Rb5TaO5 (C2/c) / ML-DFT-HSE06 / estimated spin-orbit-corrected direct band-gap energy 3.5 eV